None of the values below was calculated or measured; each is a machine-learned estimate of what the named method would yield. Some random noise has been added.

Density functional theory with ML-predicted HSE puts the binding energy for neutral defects (energy cost of separating the pair) for S at an interstitial site neighboring W at a substitutional site in diamond-cubic Ge at about 1.6 eV.
If you need the binding energy of the added interstitial for an interstitial W atom added to a vacancy decorated with three N on adjacent substitutional sites in diamond cubic silicon (No. 227) (remark: all defects neutral), ML-predicted HSE gives 0.38 eV.
The ML-predicted HSE data give the total cluster binding energy for a monovacancy with one Bi and two Mg substituted in its first shell in α-germanium (remark: all defects neutral) as 4.4 eV.
Checked the ML-predicted HSE binding energy (positive if they attract) (between neutral defects) for a defect pair of substitutional Cd and substitutional Sb in Si and got 2.1 eV.
Next is Cd on Si's site next to interstitial S in diamond cubic Si (Fd-3m), where ML-predicted HSE puts the pair binding energy for neutral defects (> 0 is attractive) at about 1.25 eV.
Using ML-predicted HSE, we find that the association energy (neutral defects, positive means attraction) for Ca on Ge's site next to Ni on Ge's site in zinc-blende SiGe (F-43m, an ordered alloy) is about 0.8 eV.
If ML-predicted HSE is used for Co on Ge's site next to interstitial Zn in zinc-blende SiGe (F-43m, an ordered alloy), the resulting binding energy for neutral defects (energy released on pairing) is 2.2 eV.
ML-predicted HSE puts the pairing energy (neutral pair from neutral constituents, positive means attraction) for vanadium on Si's site next to interstitial Mo in diamond cubic Si (Fd-3m) at 1.8 eV.
The value we adopt for the ML-predicted HSE binding energy (positive if they attract) (between neutral defects) of Ni on Si's site next to Sb on Ge's site in zinc-blende SiGe (F-43m, an ordered alloy) is 1.3 eV.
As for a complex of a substitutional Nb dopant and a substitutional Pt dopant in Si-I, the binding energy (positive if they attract) (between neutral defects) with ML-predicted HSE comes out at about 2.0 eV.
At the ML-predicted HSE level, the incremental interstitial binding energy for the complex formed when an interstitial Mo atom joins a vacancy whose nearest neighbours include four Al in Si-I (remark: all defects neutral) is about 2.14 eV.
The pair binding energy for neutral pair from neutral constituents (positive = bound) obtained with ML-predicted HSE for a substitutional bromine impurity adjacent to a substitutional bromine impurity in Si is about 3.3 eV.
The entry for interstitial W trapped by a vacancy with three S on neighbouring lattice sites in germanium records the ML-predicted HSE attachment energy (one extra neutral interstitial joining a neutral cluster, positive if bound) as 1.7 eV.
Property: binding energy (positive if they attract) (between neutral defects); system: a pair made of interstitial cobalt and a vanadium substitutional in Si; ML-predicted HSE value: about 1.2 eV.
